Approximate values: calculated results with some random noise added.

For a system consisting of He<sub>i</sub> diffusion in ordered zinc-blende In<sub>0.5</sub>Ga<sub>0.5</sub>As (P-4m2, neutral), the approximate r2SCAN meta-GGA migration barrier ΔE<sub>m</sub> in all three dimensions (upper limit) is 0.86 eV.
For reference, the approximate r2SCAN meta-GGA upper bound on the migration barrier in the (1 0 0) plane for Mo migration by the interstitial mechanism in Al2O3 (C2/m, θ-phase, charge +2, unpaired electrons: 2) is 1.4 eV.
Property: migration barrier ΔE<sub>m</sub> in all three dimensions (upper limit); system: Ca<sub>i</sub> diffusion in α-quartz SiO<sub>2</sub> (P3<sub>2</sub>21, +2 charge state); approximate r2SCAN meta-GGA value: 1.34 eV.
System: Pt migration by the interstitial mechanism in HfSiO4 (I41/amd, zircon-type, charge +2); functional: approximate r2SCAN meta-GGA; migration barrier ΔE<sub>m</sub> in all three dimensions (upper limit): 2.90 eV.
With exchange and correlation described by approximate r2SCAN meta-GGA, the migration barrier ΔE<sub>m</sub> in all three dimensions (upper limit) for Ti-vacancy-assisted migration of Ti-site Mg in anatase TiO<sub>2</sub> (I4<sub>1</sub>/amd, -6 charge state) (remark: The guest and the vacancy have formal charges of one sign, so they may repel, and be kept together only by the definition) is 2.3 eV.
If approximate r2SCAN meta-GGA is used for Cr<sub>i</sub> diffusion in θ-Al<sub>2</sub>O<sub>3</sub> (C2/m, neutral, unpaired electrons: 4), the resulting migration barrier ΔE<sub>m</sub> in all three dimensions (upper limit) is 2.56 eV.
Note on Zr-vacancy-assisted migration of Zr-site Al in monoclinic ZrO<sub>2</sub> (P2<sub>1</sub>/c, -5 charge state) (remark: The guest and the vacancy have formal charges of one sign, so they may repel, and be kept together only by the definition): upper bound on the migration barrier in the (1 0 0) plane with approximate r2SCAN meta-GGA is 2.3 eV.
Approximate r2SCAN meta-GGA | As<sub>i</sub> diffusion in β-Ga<sub>2</sub>O<sub>3</sub> (C2/m, +3 charge state) | upper bound on the migration barrier in the (1 0 0) plane | 1.9 eV
For the migration barrier ΔE<sub>m</sub> in all three dimensions (upper limit) for La<sub>i</sub> diffusion in zircon-type ZrSiO<sub>4</sub> (I4<sub>1</sub>/amd, +3 charge state) (remark: In r2SCAN a form with the displaced host atom further from the guest, or the host further rearranged, lies up to 0.2 eV below the lowest compact form), the approximate r2SCAN meta-GGA value is 2.58 eV.
The approximate r2SCAN meta-GGA data give the migration barrier ΔE<sub>m</sub> in all three dimensions (upper limit) for B<sub>i</sub> diffusion in ordered zinc-blende In<sub>0.5</sub>Ga<sub>0.5</sub>As (P-4m2, +1 charge state) as 1.4 eV.
